{"formula": "amorphous 86TiO2-14BaO (mol%)", "xc": "ML-r²SCAN+rVV10", "remark": "a learned potential made the glass", "formation energy [eV atom⁻¹]": -3.4}